compound & space group & method & electrical resistivity at 300 K [μΩ cm] \\
\hline
RbNaTaNiS₆ & R3̄m & ML-r2SCAN & 110 \\